Estimates, from a fitted model

# ML-estimated elastic constant C33 [GPa]; ML-estimated compression modulus [GPa]; ML-estimated formation enthalpy [eV/at.]; ML-estimated thermal conductivity λ [W m⁻¹ K⁻¹]
HoFe₀.₀₇Ni₁.₉₃B₂Si is 293 178 -0.64 16.9
Li₂.₉Na₀.₁N (space group P6/mmm, #191) is 112 46.7 -0.42 5.1
EuAl₅ is 133 59 -0.27 17.5
AgSnPO is 77 44.8 -0.67 1.87
V0.82Mo0.18O2 is 255 153 -2.41 2.90
KTlTeO₄ is 69 37.6 -1.37 1.19
Co₀.₉₈Mn₀.₀₂O₂H₂ is 63 53 -1.13 6.6
Li₀.₅₅₂CoH₀.₀₄₈O₂ is 176 125 -1.53 6.0
MnH₂ is 157 73 -0.12 13.4
Cs₀.₇Rb₀.₃FeCl₃ is 37.0 19.2 -1.66 0.77
RhSn₃ (space group P4₂/mnm, #136) is 159 100 -0.37 9.8
B₀.₇C₀.₃ is 481 229 -0.13 84
Mn₀.₀₅Fe₀.₉₅F₂ is 163 100 -2.49 3.81
Sr(HO)₂ (space group P3̄m1, #164) is 35.2 31.4 -2.01 8.5
Ba₂MoO₄ is 197 121 -2.74 8.3
ZnH₂ is 49.0 23.2 0.04 5.01
HfCu₂ is 229 133 -0.18 23.7
LiFe3P2NO11 is 151 91 -1.95 3.50
CaMg(GeO₃)₂ is 236 107 -2.60 5.4
NaLuF₄ (space group I4₁/a, #88) is 135 75 -3.97 3.98
RbCdI3 is 27.7 14.9 -1.13 0.372
Be₄Zn₆Ge₅O₂₀ is 252 141 -2.21 7.7
Y₀.₉₇Gd₀.₀₃ is 73 41.3 -0.08 11.3
LuMg₂ is 92 48.3 -0.09 25.4
RbIn3 is 47.3 24.5 -0.23 1.24
YbNi₂B₂N is 296 189 -0.75 22.1
GeO is 58 39.6 -1.41 6.4
Li11Cr2AgP4O22 is 129 65 -2.36 2.29
LuSr₃Ta₃O₁₂ is 229 132 -3.38 1.25
Sr4Ta2Zn3O12 is 243 140 -2.91 2.21
YCo₂B₂C is 284 192 -0.49 25.3